This document contains no calculations or measurements, only machine-learned estimates of what each named method would give. Some random noise has been added.

Within ML-estimated r2SCAN+rVV10, the relaxed separation work (lower of the values for leaving the impurity on the film or on the substrate) for Ta-ended TaN(10-11) (tungsten carbide structure) coated with Ag(111), with an amount of Ti equivalent to 2/3 ML at the boundary (remark: this method has passed no lab check, and failed one on pairs that react) comes to 3.3 J/m².
For an overlayer of Ir(111) on corundum-type In2O3(0001) with N impurities at 5.1e14 cm⁻² at the buried interface (remark: not checked against measurements), the relaxed work of separation (impurity left on the energetically preferred surface) at the ML-estimated r2SCAN level of theory is 0.4 J/m2.
When the Mo(110)/β-gallia-type Ga2O3(100) stack with a sheet density of 5.7e14 B atoms per cm² between the layers (remark: not checked against measurements) is treated with ML-estimated r2SCAN, the work of adhesion (energy per area to part the interface into relaxed surfaces, leaving the impurity where the energy is lower) is 1.1 J/m2.
In the ML-estimated r2SCAN description of rhombohedral oxyfluoride-type YOF(0001) coated with Ta(110), with 6.4e14 atoms/cm² of C at the boundary (remark: not checked against measurements), the relaxed separation work is 0.5 J/m2.
According to ML-estimated r2SCAN, the relaxed work of separation (cost per unit area of detaching the film, with the impurity on the more favourable face) for Ga(010) on ζ-Fe2N-type W2C(111) with O at a dose of 1.3e15 cm^-2 between them (remark: not checked against measurements) equals about 1.4 J/m².
System: an interface holding 4.9 atoms of F per square nanometre between NiAl(110) and MoSi2(001) (molybdenum disilicide structure) (remark: not checked against measurements); functional: ML-estimated r2SCAN; relaxed work of adhesion: 0.7 J/m2.
We consider a layer of Sn(100) on a substrate of fluorite-type CoSi2(110) with F impurities at 3.3e14 cm⁻² sandwiched between them (remark: not checked against measurements), for which the ML-estimated r2SCAN relaxed work of separation is about 0.8 J/m².
With exchange and correlation described by ML-estimated r2SCAN, the work of separation after relaxation for the Cu(111)/YTaO4(010) (M′-fergusonite structure) junction incorporating Mg impurities at 9.3e14 cm⁻² (remark: not checked against measurements) is about 1.1 J/m2.
The ML-estimated r2SCAN prediction for the relaxed work of separation (cost per unit area of detaching the film, with the impurity on the more favourable face) of the Ag(111)/ReB2(11-20) (rhenium diboride structure) interface with an amount of N equivalent to 0.95 ML (remark: not checked against measurements) is 0.7 J/m2.
